Estimates for ideal, clean interfaces

formula & functional & interfacial work of separation [J m⁻²] \\
\hline
C2/m Pt3Si(110) on Pm-3m NdCd(110) & ML-estimated r2SCAN+rVV10 & 3.37 \\